tetragonal SrTi2Ni9 (P4/mmm, no. 123) was studied in ML-r²SCAN, where its figure of merit ρ0λ equals 21.6 ×10⁻¹⁶ Ω m².

rhombohedral LaScNb2 (R-3m, no. 166) was studied in ML-r2SCAN+rVV10, where its figure of merit ρ0λ equals 12.5 ×10⁻¹⁶ Ω m².